Learned estimates of DFT results (not first-principles results).

Q: What does ML-r2SCAN give for trigonal Al1 Cu1 F6 Na1 [P3̄1c, #163]?
A: The bulk modulus B is 57 GPa.

Q: What does ML-r2SCAN give for cubic Au3 Fr1 S4 [Pm3̄n, #223]?
A: The bulk modulus B is 58 GPa.

Task: estimate the ML-r2SCAN result for cubic Al1 Ca1 La1 O6 Ti1 [F4̄3m, #216].
Answer: bulk modulus B 201 GPa

Q: What does ML-r2SCAN give for orthorhombic C7 Ga7 Mo1 Ti9 W4 [Cmmm, #65]?
A: The bulk modulus B is 190 GPa.

Q: What does ML-r2SCAN+rVV10 give for Zn14GeTe16 [Fddd]?
A: The bulk modulus B is 43 GPa.

Q: What does ML-r2SCAN give for SrYTi2In4 [Amm2]?
A: The bulk modulus B is 62 GPa.

Q: What does ML-r2SCAN+U give for orthorhombic Li5 Ni1 O10 Pu1 Sn2 [P2₁2₁2₁, #19]?
A: The bulk modulus B is 101 GPa.

Task: estimate the ML-r2SCAN result for hexagonal Cu1 Mg2 Si1 [P6₃/mmc, #194].
Answer: bulk modulus B 75 GPa